Estimates for ideal, clean interfaces

- Hf$_3$AlN(001) on top of KAgO(101): estimated r2SCAN+rVV10 (remark: this method failed a lab check: work of separation) work of separation 1.9 J/m²